A fitted model's guesses for real and hypothetical materials (not simulated directly)

crystal  space group  case  theory  remark  result
BaRuI6  Pmma  -  ML-DFT-HSE06  -  estimated band gap 0.98 eV
Ba2ZrO4  I4/mmm  (001) surface, from the bulk band edges  ML-DFT-r2SCAN  -  ionization energy 3.96 eV
RuAl (110) bonded to sinoite-structured Si2N2O (110)  -  -  ML-r2SCAN+rVV10 with HSE06 band edges  -  electron barrier 4.14 eV
NiAl(110) on BaO(001) (rock salt structure)  -  -  ML-r2SCAN+rVV10  this method failed a lab check  work of separation 1.02 J/m²